According to ML-r2SCAN with HSE06 band edges, the Se_Al defect in Al2GeSe in I-42d (remark: further charges may be stable) has an acceptor ionization energy (-/0) of 0.82 eV.
According to ML-r2SCAN with HSE06 band edges, the P_In defect in InGaP2 in I-42d (remark: further charges may be stable) has an acceptor ionization energy (-/0) of 1.76 eV.
According to ML-r2SCAN with HSE06 band edges, the C_O defect in SrGa2Ge2O8 in P21/c (remark: further charges may be stable) has an acceptor ionization energy (-/0) of 3.94 eV.
At the ML-r2SCAN with HSE06 band edges level, the Ga_B defect in BaBi2B4O10 in P21/c (remark: further charges may be stable) shows an acceptor ionization energy (-/0) of 4.04 eV.
At the ML-HSE06 hybrid DFT level, the Vac_S defect in LaCuS2 in P21/c (remark: further charges may be stable) shows an acceptor ionization energy (-/0) of 1.96 eV.
According to ML-HSE06 hybrid DFT, the N_Se defect in WAsPSe2 in P3m1 (remark: further charges may be stable) has an acceptor ionization energy (-/0) of 0.36 eV.
According to ML-DD-RSH-CAM, the Vac_Sr defect in Sr4Si2O7F2 in P21/c (remark: further charges may be stable) has an acceptor ionization energy (-/0) of 2.31 eV.
According to ML-r2SCAN with HSE06 band edges, the Vac_P defect in MgIn2SnP4 in I-42m (remark: further charges may be stable) has an acceptor ionization energy (-/0) of 1.19 eV.
According to ML-r2SCAN with HSE06 band edges, the Ta_N defect in C10H12CoNO7P in P-1 (remark: further charges may be stable) has an acceptor ionization energy (-/0) of 3.15 eV.
According to ML-HSE06 hybrid DFT, N on Se's site in Se in P3121 (remark: further charges may be stable) has an acceptor ionization energy (-/0) of 0.63 eV.
At the ML-HSE06 hybrid DFT level, the N_O defect in MgP2O6 in C2/c (remark: further charges may be stable) shows an acceptor ionization energy (-/0) of 2.47 eV.
At the ML-r2SCAN with HSE06 band edges level, the In_Ge defect in BaAl2Ge2O8 in C2/c (remark: further charges may be stable) shows an acceptor ionization energy (-/0) of 2.21 eV.
At the ML-HSE06 hybrid DFT level, the Vac_O defect in Na3TaO4 in C2/c (remark: further charges may be stable) shows an acceptor ionization energy (-/0) of 5.61 eV.
According to ML-r2SCAN with HSE06 band edges, the Vac_Ba defect in BaAgCrSe3 in P21/m (remark: further charges may be stable) has an acceptor ionization energy (-/0) of 0.03 eV.
According to ML-r2SCAN with HSE06 band edges, La vacancy in LaCoO3 in Pnma (remark: further charges may be stable) has an acceptor ionization energy (-/0) of 1.02 eV.
According to ML-r2SCAN with HSE06 band edges, the Al_Te defect in Al3SbTe2Se in Pca21 (remark: further charges may be stable) has an acceptor ionization energy (-/0) of 1.18 eV.
According to ML-DD-RSH-CAM, the Bi_Se defect in Ca7InSbSe15 in P21/m (remark: further charges may be stable) has an acceptor ionization energy (-/0) of 0.87 eV.
At the ML-HSE06 hybrid DFT level, the S_i defect in ZnBeSeS in R3m (remark: further charges may be stable) shows an acceptor ionization energy (-/0) of 2.25 eV.
According to ML-HSE06 hybrid DFT, the Al_Si defect in Ba3Ca2Si2N6 in C2/c (remark: further charges may be stable) has an acceptor ionization energy (-/0) of 0.47 eV.
At the ML-r2SCAN+rVV10 with HSE06 band edges level, the Vac_Zn defect in HgZn4Te4S in Imm2 (remark: further charges may be stable) shows an acceptor ionization energy (-/0) of 0.21 eV.
At the ML-r2SCAN with HSE06 band edges level, the Al_In defect in InAlSe3S2 in Cc (remark: further charges may be stable) shows an acceptor ionization energy (-/0) of 2.11 eV.
At the ML-HSE06 hybrid DFT level, the Mg_Al defect in Sr3AlAs3 in Cmce (remark: further charges may be stable) shows an acceptor ionization energy (-/0) of 0.13 eV.
At the ML-HSE06 hybrid DFT level, the Vac_As defect in Be2SnSiAs4 in I-4 (remark: further charges may be stable) shows an acceptor ionization energy (-/0) of 1.00 eV.